Surrogate-model predictions

{"formula": "beta-gallium oxide", "case": "defect pair of the Ga self-interstitial and a Li-for-Ga substitution", "xc": "estimated DFT-HSE06", "binding energy (positive if they attract) (Li_Ga(-1) + Ga_i(+3) → Li_Ga–Ga_i(+2)) [eV]": 3.26}
{"formula": "gallium phosphide", "case": "Ge diffusing interstitially, +1 charge state", "xc": "estimated DFT-HSE06", "migration barrier [eV]": 0.94}
{"formula": "tetragonal strontium titanate", "sg": "I4/mcm", "case": "defect pair of the O self-interstitial and a Cu-for-Sr substitution", "xc": "surrogate DFT-HSE06", "remark": "shallow levels aren't counted", "transition level above valence band (0/-1) [eV]": 1.2}
{"formula": "anatase titanium dioxide", "sg": "I4₁/amd", "case": "Vac_Ti-mediated Fe_Ti diffusion, -5 charge state", "xc": "ML-DFT-HSE06", "migration barrier [eV]": 2.07}
{"formula": "indium phosphide", "case": "defect pair of a Na-for-In substitution and a Ge-for-In substitution", "xc": "estimated DFT-HSE06", "binding energy (positive if they attract) (between neutral defects) [eV]": 1.7}
{"formula": "magnesium oxide", "case": "defect pair of an O vacancy defect and a Ca-for-Mg substitution", "xc": "ML-DFT-HSE06", "binding energy (positive if they attract) (Ca_Mg(0) + v_O(0) → Ca_Mg–v_O(0)) [eV]": 0.1}
{"formula": "monoclinic ZrO2", "sg": "P21/c", "case": "Ca on Zr's site next to In on Zr's site", "xc": "ML-predicted DFT-HSE06", "binding energy (positive if they attract) (Fermi level at the conduction band's bottom) [eV]": -0.27}
{"formula": "zinc-blende Si₀.₅Ge₀.₅", "case": "defect pair of a Sn-for-Ge substitution and a Br-for-Si substitution, ordered alloy structure", "xc": "ML-predicted DFT-HSE06", "remark": "shallow levels aren't counted", "transition level above valence band (+3/+1) [eV]": 0.18}
{"formula": "zinc-blende GaAs", "sg": "F-43m", "case": "As on Ga's site next to interstitial Co", "xc": "ML-estimated DFT-HSE06", "remark": "shallow levels aren't counted", "transition level above valence band (+2/+1) [eV]": 0.16}
{"formula": "silicon", "case": "Cr diffusing interstitially, -1 charge state", "xc": "estimated DFT-HSE06", "migration barrier [eV]": 0.75}
{"formula": "alpha-alumina", "case": "aluminum divacancy", "xc": "ML-predicted DFT-HSE06", "remark": "shallow levels aren't counted", "transition level above valence band (-4/-5) [eV]": 2.81}
{"formula": "monoclinic hafnium oxide", "sg": "P2₁/c", "case": "defect pair of a Re-for-Hf substitution and a Mg-for-Hf substitution", "xc": "ML-predicted DFT-HSE06", "binding energy (positive if they attract) (between neutral defects) [eV]": 4.77}
{"formula": "orthorhombic nickel monosilicide", "sg": "Pnma", "case": "Vac_Si-mediated Ga_Si diffusion", "xc": "ML-DFT-r2SCAN", "migration barrier [eV]": 1.69}
{"formula": "c-boron nitride", "case": "defect pair of a Cu-for-B substitution and an Al-for-B substitution", "xc": "ML-DFT-HSE06", "remark": "shallow levels aren't counted", "transition level above valence band (+1/0) [eV]": 0.22}
{"formula": "rhombohedral lithium tantalate", "sg": "R3c", "case": "B diffusing interstitially, -1 charge state", "xc": "estimated DFT-r2SCAN", "migration barrier [eV]": 1.16}
{"formula": "sinoite (disilicon dinitride oxide)", "case": "defect pair of a N-on-O antisite defect and a Be-for-Si substitution", "xc": "surrogate DFT-HSE06", "binding energy (positive if they attract) (Be_Si(-2) + N_O(0) → Be_Si–N_O(-2)) [eV]": 0.04}
{"formula": "IGZO", "sg": "P2/m", "case": "defect pair of a Ta-for-In substitution and a Li-for-Ga substitution, ordered alloy structure", "xc": "ML-predicted DFT-HSE06", "binding energy (positive if they attract) (Li_Ga(-1) + Ta_In(+2) → Li_Ga–Ta_In(+1)) [eV]": 0.88}
{"formula": "zinc oxide", "case": "defect pair of a Zn vacancy defect and a Fe-for-Zn substitution", "xc": "ML-predicted DFT-HSE06", "remark": "shallow levels aren't counted", "transition level above valence band (+1/0) [eV]": 0.35}
{"formula": "zircon (ZrSiO₄)", "case": "defect pair of a Sr-for-Zr substitution and a Be-for-Si substitution", "xc": "ML-estimated DFT-HSE06", "binding energy (positive if they attract) (Fermi level at the valence band's top) [eV]": 1.07}
{"formula": "4H-silicon carbide", "case": "defect pair of interstitial Cu and a Si vacancy defect", "xc": "surrogate DFT-HSE06", "remark": "shallow levels aren't counted", "transition level above valence band (+1/0) [eV]": 0.24}
{"formula": "ordered Hf₀.₅Zr₀.₅O₂", "sg": "Pc", "case": "defect pair of a Ti-for-Hf substitution and a B-for-Zr substitution, ordered alloy structure", "xc": "ML-predicted DFT-HSE06", "remark": "shallow levels aren't counted", "transition level above valence band (0/-1) [eV]": 1.1}
{"formula": "aluminum nitride", "case": "defect pair of a Be-for-Al substitution and an As-for-Al substitution", "xc": "surrogate DFT-HSE06", "remark": "shallow levels aren't counted", "transition level above valence band (-1/-3) [eV]": 5.44}
{"formula": "hexagonal lanthanum oxide", "case": "defect pair of interstitial Cl and a N-for-O substitution", "xc": "ML-estimated DFT-HSE06", "binding energy (positive if they attract) (N_O(-1) + Cl_i(+1) → N_O–Cl_i(0)) [eV]": 0.96}
{"formula": "carbon", "sg": "Fd-3m", "case": "defect pair of interstitial Ni and interstitial Li", "xc": "estimated DFT-HSE06", "binding energy (positive if they attract) (Li_i(0) + Ni_i(-1) → Li_i–Ni_i(-1)) [eV]": 2.41}
{"formula": "c-indium oxide", "case": "defect pair of a C-for-O substitution and a B-for-In substitution", "xc": "ML-estimated DFT-HSE06", "binding energy (positive if they attract) (Fermi level at the host's own trapped hole's level) [eV]": 1.93}
{"formula": "alpha-calcium fluoride", "case": "defect pair of interstitial O and a P-for-Ca substitution", "xc": "ML-estimated DFT-HSE06", "binding energy (positive if they attract) (Fermi level at the conduction band's bottom) [eV]": -0.87}
{"formula": "2H-WSe2", "sg": "P63/mmc", "case": "Si on Se's site next to interstitial Li", "xc": "ML-DFT-HSE06", "remark": "shallow levels aren't counted", "transition level below conduction band (0/-1) [eV]": 0.83}
{"formula": "wurtzite GaN", "sg": "P63mc", "case": "C on Ga's site next to Nb on Ga's site", "xc": "estimated DFT-HSE06", "binding energy (positive if they attract) (Fermi level at mid-gap) [eV]": -0.08}
{"formula": "aluminum arsenide", "case": "defect pair of a Te-for-As substitution and a F-for-As substitution", "xc": "surrogate DFT-HSE06", "remark": "shallow levels aren't counted", "transition level below conduction band (+1/-1) [eV]": 0.51}
{"formula": "molybdenite (molybdenum disulfide)", "sg": "P6₃/mmc", "case": "defect pair of a W-for-Mo substitution and a Si-for-Mo substitution", "xc": "ML-DFT-HSE06", "binding energy (positive if they attract) (Fermi level at the valence band's top) [eV]": -0.17}
{"formula": "alpha-quartz silica", "sg": "P3₂21", "case": "defect pair of a Se-for-O substitution and a Lu-for-Si substitution", "xc": "ML-DFT-HSE06", "remark": "shallow levels aren't counted", "transition level below conduction band (+4/+3) [eV]": 7.7}
{"formula": "rutile tin dioxide", "sg": "P4₂/mnm", "case": "defect pair of interstitial Li and interstitial Cu", "xc": "surrogate DFT-HSE06", "remark": "shallow levels aren't counted", "transition level above valence band (+3/+2) [eV]": 1.11}